Output of a DFT surrogate for known or invented materials (not calculations):

With ML-r2SCAN, we obtain for Ba3Sr3ZnSi2Pd2Pt in C2, No. 5 a transverse sound speed of 1.54 km/s. Calculations on TaMoSi2 in P4/mmm, No. 123 with ML-r2SCAN yield a transverse sound speed of 3.47 km/s. Calculations on Ba5OS4 in I4/m, No. 87 with ML-r2SCAN yield a transverse sound speed of 2.42 km/s. Calculations on Y6Al2O in Amm2 with ML-r2SCAN yield a transverse sound speed of 2.90 km/s.